Surrogate-model predictions

C(0001) (P6_3/mmc)/WSe2(0001) (P6_3/mmc) was studied in estimated r2SCAN+rVV10 (remark: this method failed a lab check: work of separation), where its work of separation equals 0.34 J/m².
YGe(010) (Cmcm)/Ni2B(110) (I4/mcm) was studied in estimated r2SCAN+rVV10, where its work of separation equals 3.31 J/m².
Cu6Sn5(001) (C2/c)/Ir2P(100) (Fm-3m) was studied in estimated r2SCAN+rVV10, where its work of separation equals 3.37 J/m².
Within estimated r2SCAN+rVV10, Sr2B2O5(001) (P2_1/c)/AlP(110) (F-43m) is found to have a work of separation of 1.69 J/m².
TaS2(0001) (P6_3/mmc)/Y4C5(110) (Pbam) was studied in estimated r2SCAN+rVV10, where its work of separation equals 1.68 J/m².
Within estimated r2SCAN+rVV10, Pmmn Cu3Al(001) on Pm-3m HfRu(100) is found to have a work of separation of 4.02 J/m².
Within estimated r2SCAN+rVV10, Ge(110) (Fd-3m)/BaSrTi2O6(100) (I4mm) [perovskite (110)] is found to have a work of separation of 1.23 J/m².
Within estimated r2SCAN+rVV10, P4/mbm V3B2(100) on Fm-3m TbAs(100) is found to have a work of separation of 2.8 J/m².